CdZn4Te4Se (Imm2), Al on Zn's site | ML-r²SCAN+rVV10 with HSE06 band edges (remark: further charges may be stable) | (0/1-) acceptor level above the valence band: 2.06 eV
bcc W, dilute Sc dopant | ML-r²SCAN | ΔH_sol (elemental solute reference): 0.17 eV